These calculated values have been blurred a little, so none is exact

Formula, Case, Functional, Remark, Result
4H-carborundum, complex of a Be substitutional on Si and a vanadium substitutional on Si, approximate HSE, -, transition level above valence band (0/-1) 0.38 eV
diamond cubic elemental silicon, Sb(Si)-V(Si) pair, approximate HSE, -, transition level above valence band (0/-1) 0.55 eV
m-hafnium(IV) oxide, O(i)-O(i) pair, approximate HSE, O_i–O_i(0) is lower with its parts further apart, transition level above valence band (+1/0) 1.17 eV